Throughout this document, values are a machine-learned model's estimates of what the named functional would produce, not calculations or measurements. Some random noise has been added.

The ML-predicted HSE06 number for the trap binding energy (last interstitial only, all species neutral, positive if trapped) of an interstitial Cu atom held at the vacancy-dopant cluster GaV in germanium is 2.96 eV.
The predicted pair binding energy for one S atom in an interstitial position immediately neighbouring one Sr atom in place of a host Ge atom in Ge (Fd-3m) (remark: all defects neutral), using ML-predicted HSE06, is about 1.90 eV.
Density functional theory with ML-predicted HSE06 puts the capture energy (drop in energy on adding one neutral interstitial to the neutral cluster) for a single Cl interstitial held at a vacant site bordered by one Se in substitutional positions in silicon at 3.4 eV.
Within ML-predicted HSE06, the neutral binding energy (referenced to the two isolated neutral defects, positive if pairing is favoured) for the first-neighbour pair formed by an extra Na atom between lattice sites and the Na interstitial in SiGe comes to 0.6 eV.
The binding energy (drop in energy from two distant neutral defects to one neutral pair) obtained with ML-predicted HSE06 for the first-neighbour pair formed by an extra Ru atom between lattice sites and the Li interstitial in SiGe is 0.8 eV.
If you need the binding energy (separated minus paired, all defects neutral) for the first-neighbour pair formed by In occupying one Si site and an extra Cu atom between lattice sites in Si, ML-predicted HSE06 gives 1.41 eV.
The ML-predicted HSE06 functional places the complex binding energy (sum of the two neutral formation energies minus that of the neutral pair) for In on the Ge sublattice in the first coordination shell of substitutional F in germanium at about 1.3 eV.
The ML-predicted HSE06 pair binding energy (neutral charge states, negative if unbound) for one Al atom in an interstitial position and substitutional Fe on the Ge site in adjacent positions in the SiGe, ordered as zinc blende (the real alloy is random) lattice is about 2.69 eV.
In the ML-predicted HSE06 description of Si (Fd-3m) containing Br on the Si sublattice and Mo occupying one Si site as nearest neighbours, the binding energy (energy released when two neutral defects form a neutral pair) is 2.2 eV.
With the ML-predicted HSE06 functional, the overall binding energy for a dopant-vacancy complex of composition NAl2V in Si (remark: all defects neutral) works out to about 4.5 eV.
If ML-predicted HSE06 is used for the nearest-neighbour configuration of the V_Si defect and Cu occupying one Ge site in SiGe, the resulting binding energy (separated minus paired, all defects neutral) is 1.3 eV.
For the vacancy-dopant cluster Zn2SV in germanium, ML-predicted HSE06 gives the overall cluster binding energy (all species neutral, positive when more stable than the fully separated parts) as about 4.1 eV.
The ML-predicted HSE06 data give the attachment energy (one extra neutral interstitial joining a neutral cluster, positive if bound) for a single Co interstitial held at a single Sn4V defect in Ge as 1.8 eV.
Entry for a single Sb2C2V defect in germanium: ML-predicted HSE06 total binding energy (energy released on assembling the neutral cluster from isolated neutral defects) = about 3.28 eV.
The pairing energy (isolated neutral defects minus neutral pair, positive if bound) that ML-predicted HSE06 assigns to a complex of the C_i defect and Mn occupying one Ge site at nearest-neighbour separation in SiGe (F-43m) is 2.7 eV.
Question: For Be occupying one Ge site and the Ta_i defect on neighbouring sites in germanium, what is the complex binding energy (sum of the two neutral formation energies minus that of the neutral pair) in ML-predicted HSE06? Answer: 1.9 eV.
For Ni at a site normally held by Si and Cr substituting for Si in adjacent positions in the SiGe, ordered as zinc blende (the real alloy is random) lattice (remark: all defects neutral), ML-predicted HSE06 gives the defect-defect binding energy as about 0.2 eV.
